{"compound": "YHg", "space_group": "Pm-3m", "method": "ML-DFT (r2SCAN)", "bulk resistivity × electron mean free path [×10⁻¹⁶ Ω m²]": 13.0}
{"compound": "CuBe4", "space_group": "I4/m", "method": "ML-DFT (r2SCAN)", "Debye temperature [K]": 798}
{"compound": "Bi2Sb", "space_group": "P-3m1", "method": "ML-r²SCAN+rVV10", "13 component of the elastic stiffness tensor in Voigt notation [GPa]": 28}
{"compound": "tetragonal Sr₄P₂O", "space_group": "I4/mmm", "method": "ML-DFT (r2SCAN)", "ΔE(VB1–VB2) [eV]": 0.001}
{"compound": "tetragonal Rh₄Ag₆Ga₄AlSrBa₄", "space_group": "P4̄m2", "method": "ML-DFT (r2SCAN)", "αs (opaque sample) [%]": 41.3}
{"compound": "CaSi7P10", "space_group": "P1", "method": "ML-DFT (r2SCAN)", "highest infrared-active longitudinal optical mode frequency [cm-1]": 544}
{"compound": "Ba4La2GdAlO10", "space_group": "P21", "system": "at 300 K", "method": "ML-DFT (r2SCAN)", "median mean free path of heat-carrying phonons [nm]": 3.7}
{"compound": "triclinic Fe₈Ti₂ScBa₃O₁₇", "space_group": "P1̄", "method": "ML-r²SCAN+U", "maximum local spin magnetic moment μ_spin within a sphere [Bohr magnetons]": 3.55}
{"compound": "Li3Pa2MnS6", "space_group": "C2/m", "method": "ML-DFT (r2SCAN)", "volume [Å³ per atom]": 19.5}
{"compound": "monoclinic Li₄Ba₄I₉Cl₃", "space_group": "C2/m", "method": "ML-r²SCAN+rVV10 shifted to the HSE06 gap", "direct absorption onset at α = 10 μm⁻¹ [eV]": 5.52}
{"compound": "tetragonal AgCaHf", "space_group": "P4/mmm", "method": "ML-DFT (r2SCAN)", "imaginary part of the interband dielectric function at 2 eV": 15.8}
{"compound": "cubic Ag₇Pt₃", "space_group": "Im3̄m", "method": "ML-DFT (r2SCAN)", "reflectivity at 450 nm [%]": 52.0}
{"compound": "tetragonal AlAgO₂", "space_group": "I4̄2d", "method": "ML-r²SCAN+rVV10", "Debye temperature [K]": 329}
{"compound": "monoclinic Mo₂MnO₄S₂", "space_group": "Cc", "method": "ML-r²SCAN+rVV10", "DOS effective mass m*_DOS (holes) [m_e]": 4.2}
{"compound": "trigonal LuLi₃As₂", "space_group": "P3̄m1", "method": "ML-r²SCAN with spin–orbit coupling", "valence-band linear Rashba/Dresselhaus spin-splitting coefficient [eV Å]": 0.0000}
{"compound": "La7Al14In9Au2", "space_group": "Pmma", "method": "ML-DFT (r2SCAN)", "theoretical density [g/cm3]": 6.20}